Properties predicted by machine learning for known or invented materials (not calculations)

At the ML-DFT-r2SCAN level, Ni with C in solid solution (450 K) shows a free energy of solute segregation to grain boundaries of -0.82 eV.
At the ML-DFT-r2SCAN level, Al with O in solid solution (550 K) shows a free energy of solute segregation to grain boundaries of -0.33 eV.
At the ML-DFT-r2SCAN level, Cr in Co at 650 K shows a free energy of solute segregation to grain boundaries of -0.20 eV.
According to ML-DFT-r2SCAN, Se in Ir at 500 K has a free energy of solute segregation to grain boundaries of -1.44 eV.